Estimated by a model fitted to DFT

When La in place of one Al atom paired with interstitial Cr in alpha-Al2O3 is calculated with ML-estimated HSE06 (remark: shallow levels aren't counted), the E(-1/-2) − E_VBM is 8.08 eV.

When a vacancy of O next to interstitial K in hafnon (HfSiO4) is calculated with ML-predicted HSE06 (remark: shallow levels aren't counted), the transition level above valence band (+3/+1) is 2.84 eV.

We ran surrogate HSE06 on a complex of a Ti atom occupying a W site and a S_i interstitial in tungstenite (WS2) (P63/mmc) (remark: shallow levels aren't counted) and found that its thermodynamic -1/-2 level above the valence band is 0.71 eV.

We ran ML-HSE06 on a Na interstitial beside a Se_N substitution in w-AlN (remark: shallow levels aren't counted) and found that its transition level above valence band (+1/0) is 4.66 eV.

When a N interstitial beside a Ga atom occupying a Si site in quartz (SiO2) (P3221) is calculated with estimated HSE06 (remark: shallow levels aren't counted), the 0/-1 level, VBM-referenced is 4.25 eV.

We ran estimated HSE06 on a nearest-neighbor pair of a Ge vacancy and Ba at a Ge site in rutile GeO2 (P42/mnm) (remark: shallow levels aren't counted) and found that its 0/-1 level, VBM-referenced is 1.77 eV.

We ran estimated HSE06 on Si occupying one Y site adjacent to the Be-on-Y substitution in C-type Y2O3 (remark: shallow levels aren't counted) and found that its ε(+1/0) − E_V is 1.32 eV.

When substitutional Be on the Hf site as a nearest neighbour of Ag on the Hf sublattice in baddeleyite-type HfO2 is calculated with ML-predicted HSE06 (remark: shallow levels aren't counted), the ε(-1/-2) − E_V is 1.65 eV.

We ran ML-HSE06 on the 1NN complex of Cu at an interstitial site with Be substituting for Ga in β-Ga2O3 (remark: shallow levels aren't counted) and found that its transition level for +1/0 relative to the VBM is 2.54 eV.

When Na at an In site next to interstitial Fe in crystalline InGaZnO4, with Ga and Zn ordered in rows is calculated with ML-predicted HSE06 (remark: shallow levels aren't counted), the ε(+2/+1) above the valence band maximum is 0.77 eV.

We ran ML-estimated HSE06 on C substituting for O next to B occupying one Sc site in bixbyite Sc2O3 (remark: shallow levels aren't counted) and found that its thermodynamic +4/+2 level above the valence band is 2.83 eV.

We ran ML-HSE06 on the Ta_Zr-Ni_i complex in monoclinic ZrO2 (P21/c) (remark: shallow levels aren't counted) and found that its transition level above valence band (-1/-2) is 5.15 eV.

When the Ge_Si-H_i complex in 4H-SiC (P63mc) is calculated with ML-predicted HSE06 (remark: shallow levels aren't counted), the thermodynamic +1/-1 level above the valence band is 1.85 eV.

When a Te_F substitution beside Mg at a Ca site in CaF2 (Fm-3m) is calculated with ML-predicted HSE06 (remark: shallow levels aren't counted), the +2/+1 level relative to the VBM is 2.36 eV.

We ran ML-estimated HSE06 on the first-neighbour pair formed by P occupying one Si site and a single Ag atom replacing Si in sinoite (Si2N2O) (remark: shallow levels aren't counted) and found that its -2/-4 thermodynamic level (from VBM) is 6.19 eV.

When a complex of a carbon atom at an interstitial site and an extra, interstitial chlorine atom in diamond is calculated with surrogate HSE06 (remark: shallow levels aren't counted), the transition level above valence band (+1/0) is 2.19 eV.

When a nearest-neighbor pair of a H_i interstitial and substitutional I on the O sublattice in rutile TiO2 is calculated with surrogate HSE06 (remark: shallow levels aren't counted), the +2/+1 thermodynamic level (from VBM) is 3.28 eV.

When Cu at an interstitial site and a vacancy left by a missing O atom side by side in wurtzite BeO is calculated with ML-HSE06 (remark: shallow levels aren't counted), the E(+4/+3) − E_VBM is 1.54 eV.

When an extra, interstitial hydrogen atom beside beryllium on the indium site in bixbyite In2O3 is calculated with surrogate HSE06 (remark: shallow levels aren't counted), the thermodynamic charge transition level (+1/0) from the valence band is 0.69 eV.

When an extra, interstitial F atom beside Ga substituting for As in zinc-blende GaAs is calculated with ML-estimated HSE06 (remark: shallow levels aren't counted), the energy of the +1/0 transition above the valence band top is 0.29 eV.

When Ba on B's site next to Be on B's site in zinc-blende BAs is calculated with surrogate HSE06 (remark: shallow levels aren't counted), the position of the 0/-1 level above the VBM is 0.98 eV.

When the nearest-neighbour configuration of a single Co interstitial and F occupying one O site in ceria (CeO2) is calculated with ML-predicted HSE06 (remark: shallow levels aren't counted), the ε(+4/+3) above the valence band maximum is 1.32 eV.

We ran ML-predicted HSE06 on a complex of Sr occupying one Ga site and F at an interstitial site at nearest-neighbour separation in wurtzite GaN (remark: shallow levels aren't counted) and found that its E(0/-1) − E_VBM is 1.05 eV.

When one C atom in place of a host La atom paired with a single Ga atom replacing La at nearest-neighbour distance in hexagonal La2O3 is calculated with estimated HSE06 (remark: shallow levels aren't counted), the thermodynamic charge transition level (-1/-3) from the valence band is 4.05 eV.

When a nearest-neighbor pair of a Be_i interstitial and substitutional Zr on the Si sublattice in beta-Si3N4 (P63/m) is calculated with estimated HSE06 (remark: shallow levels aren't counted), the transition level above valence band (+2/0) is 2.98 eV.

We ran ML-HSE06 on C on O's site next to Se on O's site in rock-salt MgO (remark: shallow levels aren't counted) and found that its transition level above valence band (+1/0) is 2.51 eV.

When the nearest-neighbour configuration of the Li_i defect and one Mo atom in place of a host B atom in bulk hexagonal BN is calculated with ML-predicted HSE06 (remark: shallow levels aren't counted), the transition level above valence band (+2/+1) is 1.9 eV.

When the nearest-neighbour pair of a single Te atom replacing O and the Si_Sr substitutional defect in tetragonal SrTiO3 is calculated with ML-estimated HSE06 (remark: shallow levels aren't counted), the (+8/+6) level measured from the valence band maximum is 0.67 eV.

We ran surrogate HSE06 on Ca at a Sn site paired with Mg in place of one Sn atom in rutile SnO2 (remark: shallow levels aren't counted) and found that its 0/-1 level relative to the VBM is 1.15 eV.

We ran ML-HSE06 on the Fe_i defect in the first coordination shell of the Ga_Zn substitutional defect in zinc-blende ZnSe (remark: shallow levels aren't counted) and found that its +2/+1 ionization level above the VBM is 1.15 eV.

We ran ML-estimated HSE06 on Te at a Si site paired with a Li_i interstitial in silicon (remark: shallow levels aren't counted) and found that its transition level above valence band (+3/+2) is 0.23 eV.